Machine-learning estimates for materials that may not exist

formula & space group & case & method & antisite pair formation energy (nearby sites) [eV] \\
\hline
Lu2VO5 & Pnma & Lu and V on each other's sites, charge: 0 & ML-r2SCAN meta-GGA & 3.0 \\
Ga$_3$PtSc & No. 63 & (Ga_Pt + Pt_Ga) defect complex, charge: 0 & ML-r2SCAN meta-GGA & 0.9 \\
Ni$_4$La$_3$B$_4$Ge$_3$ & No. 139 & (B_Ni + Ni_B) defect complex, charge: 0 & ML-r2SCAN meta-GGA & 1.5 \\
Ta$_2$Rh$_2$Ba & No. 139 & (Ta_Rh + Rh_Ta) defect complex, charge: 0 & ML-r2SCAN meta-GGA & 2.1 \\
NiW$_3$ & No. 5 & (Ni_W + W_Ni) defect complex, charge: 0 & ML-r2SCAN meta-GGA & 1.3 \\
ZnAcSbO & No. 129 & (Sb_Zn + Zn_Sb) defect complex, charge: 0 & ML-r2SCAN meta-GGA & 3.5 \\
Tl$_2$CuAs & No. 63 & (Cu_Tl + Tl_Cu) defect complex, charge: 0 & ML-r2SCAN meta-GGA & 1.2 \\
Cu$_2$ZnSb$_2$ & No. 139 & (Cu_Sb + Sb_Cu) defect complex, charge: 0 & ML-r2SCAN meta-GGA & 1.3 \\
La$_4$O$_4$N & No. 166 & (La_N + N_La) defect complex, charge: 0 & ML-r2SCAN meta-GGA & 7.6 \\
NaBr·H$_2$O & No. 51 & (Br_Na + Na_Br) defect complex, charge: 0 & ML-r2SCAN meta-GGA & 4.0 \\
Cu$_2$Ba & No. 74 & (Cu_Ba + Ba_Cu) defect complex, charge: 0 & ML-r2SCAN meta-GGA & 2.9 \\
CsCrP2TeS6 & C2 & Cr and Cs on each other's sites, charge: 0 & ML-r2SCAN+rVV10 & 3.8 \\
Ba9Al3W3C11 & P4/mmm & Ba and W on each other's sites, charge: 0 & ML-r2SCAN meta-GGA & 5.0 \\
Nb$_2$S & No. 129 & (S_Nb + Nb_S) defect complex, charge: 0 & ML-r2SCAN+rVV10 & 3.3 \\
GaAgTe$_2$ & No. 122 & (Ga_Ag + Ag_Ga) defect complex, charge: 0 & ML-r2SCAN+rVV10 & 0.8 \\
Ba2PrVO6 & C2/m & Ba and Pr on each other's sites, charge: 0 & ML-r2SCAN meta-GGA & 1.6 \\
Sc2TaGaC2 & P63/mmc & Ga and Sc on each other's sites, charge: 0 & ML-r2SCAN meta-GGA & 4.3 \\
SrTaSi & No. 62 & (Sr_Si + Si_Sr) defect complex, charge: 0 & ML-r2SCAN meta-GGA & 3.8 \\
Li2Cd2S3 & R-3m & Cd and Li on each other's sites, charge: 0 & ML-r2SCAN+rVV10 & 0.8 \\
Au$_2$V & No. 63 & one vanadium and one gold atom with their lattice sites swapped, charge: 0 & ML-r2SCAN meta-GGA & 1.3 \\
GaEu & No. 12 & (Ga_Eu + Eu_Ga) defect complex, charge: 0 & ML-r2SCAN meta-GGA & 2.6 \\
Fe$_4$Sr$_4$O$_{11}$ & No. 65 & (Fe_Sr + Sr_Fe) defect complex, charge: 0 & ML-r2SCAN+U & 4.2 \\
Au$_3$AlNb$_5$ & No. 193 & (Al_Au + Au_Al) defect complex, charge: 0 & ML-r2SCAN meta-GGA & 0.4 \\
Fe$_3$Mn$_9$Se$_8$ & No. 139 & (Se_Fe + Fe_Se) defect complex, charge: 0 & ML-r2SCAN meta-GGA & 2.9 \\
Cu$_2$CrHo$_2$Ge$_4$ & No. 12 & (Cu_Ge + Ge_Cu) defect complex, charge: 0 & ML-r2SCAN meta-GGA & 0.9 \\
Co$_4$Fe$_2$Al$_3$Ti$_3$ & No. 225 & (Al_Fe + Fe_Al) defect complex, charge: 0 & ML-r2SCAN meta-GGA & 0.8 \\
Mg3ScIn14Pd14 & P-3m1 & Pd and Sc on each other's sites, charge: 0 & ML-r2SCAN meta-GGA & 1.2 \\
Sc$_2$YLiS$_4$ & No. 123 & (Y_S + S_Y) defect complex, charge: 0 & ML-r2SCAN+rVV10 & 7.7 \\
RuWV$_6$ & No. 139 & one vanadium and one tungsten atom with their lattice sites swapped, charge: 0 & ML-r2SCAN meta-GGA & -0.1 \\
YLuKSbO$_6$ & No. 5 & (Y_Lu + Lu_Y) defect complex, charge: 0 & ML-r2SCAN meta-GGA & -0.1 \\
RbH$_2$PO$_4$·H$_2$O & No. 14 & (Rb_P + P_Rb) defect complex, charge: 0 & ML-r2SCAN meta-GGA & 5.4 \\
Sc10In2Sn6IrRh3 & Pbam & Sn and Rh on each other's sites, charge: 0 & ML-r2SCAN meta-GGA & 1.4 \\